Surrogate-model predictions

Compound & Space group & System & Theory & Remark & Result \\
\hline
HfZrO4 & Pc & B on Hf's site next to Mg on Zr's site, an ordered alloy & estimated hybrid DFT (HSE06) & shallow levels aren't counted & acceptor ionization energy (0/1-) 1.34 eV \\
monoclinic gallium oxide & - & S_O-Mn_i pair & surrogate hybrid DFT (HSE06) & shallow levels aren't counted & (1+/0) thermodynamic transition level above the valence band edge 3.6 eV \\
4H-silicon carbide & - & defect pair of Se on the C site and vanadium on the Si site & ML-predicted hybrid DFT (HSE06) & shallow levels aren't counted & (3+/2+) thermodynamic transition level above the valence band edge 0.2 eV \\
w-aluminum nitride & - & Fe_Al-Mn_Al pair & ML-predicted hybrid DFT (HSE06) & shallow levels aren't counted & (2+/1+) thermodynamic transition level above the valence band edge 0.48 eV \\
wurtzite gallium nitride & P63mc, #186 & Na_Ga-S_N pair & ML-predicted hybrid DFT (HSE06) & shallow levels aren't counted & (1+/0) thermodynamic transition level above the valence band edge 0.38 eV \\
m-zirconia & - & defect pair of C on the Zr site and the vanadium interstitial & ML-estimated hybrid DFT (HSE06) & shallow levels aren't counted & (4+/3+) thermodynamic transition level above the valence band edge 0.06 eV \\
beta-Si3N4 & P63/m & In on Si's site next to Si on N's site & ML-hybrid DFT (HSE06) & shallow levels aren't counted & (3+/2+) thermodynamic transition level above the valence band edge 1.04 eV \\
monoclinic hafnium oxide & P21/c, #14 & Ag_Hf-S_O pair & estimated hybrid DFT (HSE06) & shallow levels aren't counted & (1+/1-) thermodynamic transition level above the valence band edge 2.42 eV \\